Machine-learning estimates, not calculations

With ML-predicted HSE06, we obtain for a nearest-neighbor pair of S at a C site and Cl replacing a C atom in diamond a fixed-charge binding energy for Cl_C(+1) + S_C(+1) → Cl_C–S_C(+2) of 0.78 eV.

Calculations on a Se_As substitution paired with a Si_Ga substitution in cubic GaAs with estimated HSE06 yield an association energy for Se_As(+1) + Si_Ga(+1) → Se_As–Si_Ga(+2) of -0.57 eV.